* a-ZrO2/Mg3Au interface: ML-r²SCAN (remark: a learned potential made the glass; this method failed a lab check) effective work function 3.6 eV
* a-ZrO2/W3Au interface: ML-r²SCAN (remark: a learned potential made the glass; this method failed a lab check) effective work function 4.2 eV
* a-HfO2/Y3Ag interface: ML-r²SCAN (remark: a learned potential made the glass; this method failed a lab check) effective work function 3.3 eV
* a-Al2O3/NiRh interface, with 7 O/nm² at the interface: ML-r²SCAN (remark: a learned potential made the glass; this method failed a lab check) effective work function 6.1 eV
* a-Al2O3/La3Ni interface: ML-r²SCAN (remark: a learned potential made the glass; this method failed a lab check) effective work function 3.4 eV
* AuCo on amorphous Al2O3 with 2 O/nm² between them: ML-r²SCAN (remark: a learned potential made the glass; this method failed a lab check) effective work function 5.3 eV
* a-HfO2/crystalline Tl interface: ML-r²SCAN (remark: a learned potential made the glass; this method failed a lab check) effective work function 3.9 eV
* a-Al2O3/crystalline Nb3Bi interface: ML-r²SCAN (remark: a learned potential made the glass; this method failed a lab check) effective work function 4.0 eV
* a-HfO2/crystalline TaScC2 interface: ML-r²SCAN (remark: a learned potential made the glass; this method failed a lab check) effective work function 4.4 eV
* a-Al2O3/largely disordered AuTi interface: ML-r²SCAN (remark: a learned potential made the glass; this method failed a lab check) effective work function 4.0 eV
* DyZr on amorphous SiO2: ML-r²SCAN (remark: a learned potential made the glass; this method failed a lab check) effective work function 3.3 eV
* a-HfO2/Pt3Tc interface, with 7 O/nm² at the interface: ML-r²SCAN (remark: a learned potential made the glass; this method failed a lab check) effective work function 5.9 eV
* a-HfO2/crystalline W3AlN4 interface, with 7 O/nm² at the interface: ML-r²SCAN (remark: a learned potential made the glass; this method failed a lab check) effective work function 4.8 eV
* a-HfO2/crystalline MoTiN2 interface, with 2 O/nm² at the interface: ML-r²SCAN (remark: a learned potential made the glass; this method failed a lab check) effective work function 4.6 eV
* a-HfSiO4/largely disordered Lu3W interface: ML-r²SCAN (remark: a learned potential made the glass; this method failed a lab check) effective work function 3.7 eV
* a-ZrO2/largely disordered CuHf interface, with 4.5 O/nm² at the interface: ML-r²SCAN (remark: a learned potential made the glass; this method failed a lab check) effective work function 3.6 eV